Machine-learning estimates, not calculations

[estimated r2SCAN+rVV10] tetragonal Sr2Nb5O9(001) on top of tetragonal TaP(001): work of separation = 2.4 J/m²
[estimated r2SCAN+rVV10] β′-NbRu(101) on top of trigonal CaSb2O6(10-11) (remark: this method failed a lab check: work of separation): work of separation = 3.2 J/m²
[estimated r2SCAN+rVV10] orthorhombic CaTi2O4(001) on top of tetragonal FePd(001): work of separation = 2.6 J/m²
[estimated r2SCAN+rVV10] cubic RuAl(100) on top of trigonal TiSe2(0001): work of separation = 2.5 J/m²
[estimated r2SCAN+rVV10] tetragonal WSi2(110) on top of cubic FeCo(110): work of separation = 4.5 J/m²
[estimated r2SCAN+rVV10] C15 ScNi2(111) on top of orthorhombic BaCu2Se2(001) (remark: this method failed a lab check: work of separation): work of separation = 3 J/m²
[estimated r2SCAN+rVV10] tetragonal TaO2(100) on top of tetragonal NbP(101): work of separation = 1.5 J/m²
[estimated r2SCAN+rVV10] β-W(100) on top of cubic ScPd3(100): work of separation = 4.4 J/m²
[estimated r2SCAN+rVV10] trigonal Zr5Te6(10-11) on top of δ-ZnCl2(010) (remark: this method failed a lab check: work of separation): work of separation = 0.7 J/m²
[estimated r2SCAN+rVV10] cubic TiIr3(100) on top of α-MoGe2(101): work of separation = 4.2 J/m²
[estimated r2SCAN+rVV10] hexagonal Mg(0001) on top of bcc Ra(100): work of separation = 0.8 J/m²
[estimated r2SCAN+rVV10] F-43m GaSb(100) on I4/mmm Ba2ZnN2(001): work of separation = 1.5 J/m²
[estimated r2SCAN+rVV10] hexagonal Re(0001) on top of cubic BaO(100) (remark: this method failed a lab check: work of separation): work of separation = 1.1 J/m²
[estimated r2SCAN+rVV10] orthorhombic NbB(001) on top of trigonal CaI2(0001) (remark: this method failed a lab check: work of separation): work of separation = 0.3 J/m²
[estimated r2SCAN+rVV10] body-centered tetragonal In(110) on top of CaFe2O4-type SrY2O4(100) (remark: this method failed a lab check: work of separation): work of separation = 1.1 J/m²
[estimated r2SCAN+rVV10] 1T-PtTe2(0001) on top of cubic CsPbF3(100) (remark: this method failed a lab check: work of separation): work of separation = 0.3 J/m²
[estimated r2SCAN+rVV10] B2 HoMg(110) on top of cubic YP(100): work of separation = 1.5 J/m²
[estimated r2SCAN+rVV10] fcc Co(100) on top of hcp Tl(0001): work of separation = 2.1 J/m²
[estimated r2SCAN+rVV10] orthorhombic PtSi(100) on top of orthorhombic RuAs2(001) (remark: this method failed a lab check: work of separation): work of separation = 2.7 J/m²
[estimated r2SCAN+rVV10] Fd-3m LaRu2(100) on Im-3m Li(100): work of separation = 1.9 J/m²
[estimated r2SCAN+rVV10] fcc Pt(110) on top of hexagonal TaB2(10-11): work of separation = 4.2 J/m²
[estimated r2SCAN+rVV10] L12 Ni3Si(110) on top of tetragonal MoO2(101): work of separation = 2.8 J/m²
[estimated r2SCAN+rVV10] Pm-3m Ti3AlN(100) on Fm-3m LiBr(100) (remark: this method failed a lab check: work of separation): work of separation = 0.6 J/m²
[estimated r2SCAN+rVV10] D03 LaMg3(100) on top of β′-NbRu(110): work of separation = 2.6 J/m²
[estimated r2SCAN+rVV10] cubic NbRuSb(100) on top of cubic SnF3(100): work of separation = 1.1 J/m²
[estimated r2SCAN+rVV10] trigonal Ni2In3(10-10) on top of L12 ThRh3(111): work of separation = 3 J/m²
[estimated r2SCAN+rVV10] orthorhombic CaZrO3(100) on top of orthorhombic SrZrO3(001): work of separation = 2.9 J/m²
[estimated r2SCAN+rVV10] orthorhombic W2C(101) on top of rhombohedral Sr2NI(0001) (remark: this method failed a lab check: work of separation): work of separation = 0.6 J/m²
[estimated r2SCAN+rVV10] cubic LuMg(110) on top of cubic MgPd(100): work of separation = 4 J/m²
[estimated r2SCAN+rVV10] fcc Cu(100) on top of orthorhombic Ta5B6(111): work of separation = 3.7 J/m²
[estimated r2SCAN+rVV10] α-V3S(100) on top of monoclinic ZnWO4(010) (remark: this method failed a lab check: work of separation): work of separation = 2 J/m²
[estimated r2SCAN+rVV10] orthorhombic NbB(111) on top of C15 YPt2(110): work of separation = 4.5 J/m²